Surrogate-model predictions

[ML-HSE06 hybrid DFT] ferroelectric orthorhombic hafnium(IV) oxide, N-vacancy pair (NO–VO): complex binding energy for neutral pair from neutral constituents (isolated defects minus complex) = 2.37 eV
[ML-predicted HSE06 hybrid DFT] diamond-cubic Ge in Fd-3m, Bi on Ge's site next to interstitial Li: complex binding energy for (Bi_Ge–Liᵢ)⁺² from Bi_Ge⁺¹ + Liᵢ⁺¹ (isolated defects minus complex) = -0.28 eV